A fitted model's guesses for possibly hypothetical materials (not first-principles results)

ML-HSE06, on the structure from r2SCAN run on neodymium oxide (#12) finished: electronic contribution to the relative permittivity at the HSE06 level = 4.12
ML-DFT (r2SCAN) run on SnFrSb (#62) finished: bulk elastic modulus = 8.9 GPa
ML-r2SCAN+rVV10 run on melt-quenched amorphous Si0.8Li0.2Ox (remark: a learned potential made the glass) finished: E = 66 GPa
ML-r2SCAN+rVV10 with HSE06 band edges run on I41/amd Sn(110) on C2/m As2Te3(100) (remark: this method failed a lab check) finished: n-SBH = 0.22 eV
ML-r2SCAN+rVV10 run on F-43m CdTe(110) on P-4m2 InGaAs2(112) [zincblende (110)] (remark: this method failed a lab check) finished: work per unit area to separate the interface into two free surfaces = 0.54 J/m^2
ML-DFT (r2SCAN) run on a-Si0.31Zr0.27Ti0.24Ta0.18 (remark: a learned potential made the glass) finished: mass density = 7.20 g/cm^3
ML-hybrid DFT (HSE06) run on Mg2GeO4 (Pnma), Sb on Ge's site (remark: further charges may be stable) finished: E(+1/0) - E_VBM = 3.71 eV
ML-r2SCAN+rVV10 run on melt-quenched amorphous Al0.52Hf0.35Y0.13O1.68 (remark: a learned potential made the glass) finished: formation energy E_f = -3.50 eV/atom
ML-r2SCAN and r2SCAN+rVV10 run on SbPPtS6 (P21) finished: electronic dielectric constant = 7.93
ML-r2SCAN on a learned potential's paths run on strontium fluorapatite (Sr5(PO4)3F), interstitial fluorine (F_i) diffusion, ion charge: -1, path: the easiest finished: diffusion barrier = 0.03 eV
ML-DFT (r2SCAN) run on Zn16GeSi7O32 (#82) finished: bulk elastic modulus = 131 GPa
ML-DFT (r2SCAN) run on WIn3 (P63/mmc) finished: modulus of rigidity = 38.3 GPa
ML-DFT (r2SCAN) run on AlIrRuHf (#216), at a temperature of 300 K finished: isotopically pure lattice thermal conductivity = 22.6 W/(m K)
ML-r2SCAN+rVV10 run on HgCdTe2(001) [zincblende (100)]/monoclinic Ga2O3(100) stack (remark: this method failed a lab check) finished: work per unit area to separate the interface into two free surfaces = 0.31 J/m^2
ML-r2SCAN+rVV10 run on Pt4NiRh2Zn (P-6m2) finished: formation enthalpy = -0.15 eV/atom
ML-r2SCAN+rVV10 with HSE06 band edges run on ScPdSb(110) on ZnGeN2(010) finished: valence band discontinuity ΔE_v (positive if higher in ScPdSb) = 2.27 eV
ML-hybrid DFT (HSE06) run on Nd16C2O23 (#1) (remark: 4f levels left out) finished: estimated E_gap = 4.35 eV
ML-r2SCAN+rVV10 run on Ca4Sc5Bi6Te5 (P4/mmm) finished: bare plasma frequency ω_pl = 3.45 eV
ML-r2SCAN+rVV10 run on RbSbAs (#11) finished: formation enthalpy = -0.42 eV/atom
ML-r2SCAN+rVV10 run on TlAgTe(001)/RbHoSe2(0001) stack (remark: this method failed a lab check) finished: work per unit area to separate the interface into two free surfaces = 0.42 J/m^2
ML-r2SCAN+rVV10 run on melt-quenched amorphous S0.73Te0.22Sb0.05 (remark: a learned potential made the glass) finished: E = 13.4 GPa
ML-DFT (r2SCAN) run on BiAl5Sr5 (#187) finished: formation enthalpy = -0.48 eV/atom
ML-DFT (r2SCAN) run on Ba2NiO3 (P42/mmc), temperature: 300 finished: average lattice thermal conductivity κ_L at 300 K without isotope scattering (Boltzmann transport equation, r2SCAN) = 5.0 W/(m K)
ML-DFT (r2SCAN) run on In3P2O8 (#220) finished: estimated E_gap = 3.77 eV